Machine-learning estimates, not calculations

1. I4/mmm Ba4Sb2O(101) on I4122 CdAs2(100): ML-predicted r2SCAN+rVV10 work of separation W$_{sep}$ 1 J/m²
2. NaHoS$_{2}$ (10$\bar{1}$4) on BaSnO$_{3}$ (100): ML-predicted r2SCAN+rVV10 work of separation W$_{sep}$ 1.9 J/m²
3. Pm-3m Ni3Si(110) on F-43m InP(110): ML-predicted r2SCAN+rVV10 (remark: this method failed a lab check: work of separation) work of separation W$_{sep}$ 3.2 J/m²
4. TbTe (100) on SrAs (10$\bar{1}$0): ML-predicted r2SCAN+rVV10 (remark: this method failed a lab check: work of separation) work of separation W$_{sep}$ 0.9 J/m²
5. Al (100) on NbIr$_{3}$ (100): ML-predicted r2SCAN+rVV10 work of separation W$_{sep}$ 6.4 J/m²
6. W$_{2}$C (010) on Ta$_{5}$N$_{6}$ (0001): ML-predicted r2SCAN+rVV10 work of separation W$_{sep}$ 3.3 J/m²
7. Ta$_{2}$Si (112) on Nb$_{3}$B$_{2}$ (110): ML-predicted r2SCAN+rVV10 work of separation W$_{sep}$ 5 J/m²
8. P6/mmm YB2(10-11) on R-3m CuRhO2(10-14): ML-predicted r2SCAN+rVV10 (remark: this method failed a lab check: work of separation) work of separation W$_{sep}$ 3.9 J/m²
9. Fm-3m TiC(100) on Pnma TiB(001): ML-predicted r2SCAN+rVV10 work of separation W$_{sep}$ 4.9 J/m²
10. Pd$_{3}$Sn (110) on Ca (110): ML-predicted r2SCAN+rVV10 work of separation W$_{sep}$ 3.3 J/m²
11. CoGe$_{2}$ (110) on BaSiO$_{3}$ (001): ML-predicted r2SCAN+rVV10 (remark: this method failed a lab check: work of separation) work of separation W$_{sep}$ 0.9 J/m²
12. RuO$_{2}$ (100) on GdGaO$_{3}$ (001): ML-predicted r2SCAN+rVV10 (remark: this method failed a lab check: work of separation) work of separation W$_{sep}$ 2.9 J/m²
13. BaGeF$_{6}$ (11$\bar{2}$0) on Bi$_{2}$Se$_{3}$ (0001): ML-predicted r2SCAN+rVV10 work of separation W$_{sep}$ 0.2 J/m²
14. NbSe$_{2}$ (0001) on Pd (111): ML-predicted r2SCAN+rVV10 work of separation W$_{sep}$ 1.8 J/m²
15. AgMg(110) on OsO2(101) (rutile structure): ML-predicted r2SCAN+rVV10 (remark: this method has passed no lab check, and failed one on pairs that react) work of separation W$_{sep}$ 2.2 J/m²
16. ScSe (100) on WO$_{3}$ (001): ML-predicted r2SCAN+rVV10 (remark: this method failed a lab check: work of separation) work of separation W$_{sep}$ 1.3 J/m²
17. I41/amd MoB(001) on Cmcm CrB(111): ML-predicted r2SCAN+rVV10 work of separation W$_{sep}$ 4.8 J/m²
18. Mo (100) on K$_{3}$Bi (0001): ML-predicted r2SCAN+rVV10 (remark: this method failed a lab check: work of separation) work of separation W$_{sep}$ 0.8 J/m²
19. LiZn (100) on SrSe (100): ML-predicted r2SCAN+rVV10 (remark: this method failed a lab check: work of separation) work of separation W$_{sep}$ 0.7 J/m²
20. Rb$_{2}$O (110) on CdTe (110): ML-predicted r2SCAN+rVV10 work of separation W$_{sep}$ 0.9 J/m²
21. Mo$_{2}$N (001) on CdSiAs$_{2}$ (101): ML-predicted r2SCAN+rVV10 (remark: this method failed a lab check: work of separation) work of separation W$_{sep}$ 1.5 J/m²
22. Pt (111)/Sc-terminated ScB$_{2}$ (0001) (aluminium diboride structure): ML-predicted r2SCAN+rVV10 (remark: this method has passed no lab check, and failed one on pairs that react) work of separation W$_{sep}$ 5.5 J/m²
23. KZnF$_{3}$ (110) on AlP (110): ML-predicted r2SCAN+rVV10 work of separation W$_{sep}$ 1.5 J/m²
24. RbLuS$_{2}$ (0001) on rhombohedral Al$_{2}$O$_{3}$ (0001): ML-predicted r2SCAN+rVV10 work of separation W$_{sep}$ 0.5 J/m²